# Machine-learning estimates

| Compound | Symmetry | Theory | Result |
|---|---|---|---|
| Cu2VO3(PO4) | Cm | ML-r²SCAN+U | longitudinal sound velocity 5.44 km/s |
| FeTi5Nb18O36 | P3, #143 | ML-r²SCAN+U | Young's modulus 195 GPa |
| NbV5Ru6 | Cmmm, #65 | ML-r2SCAN | cohesive energy 5.95 eV per atom |
| PH13C14N2 | P-1, #2 | ML-r²SCAN+rVV10 shifted to the HSE06 gap | direct absorption edge (α = 1 μm⁻¹) 3.86 eV |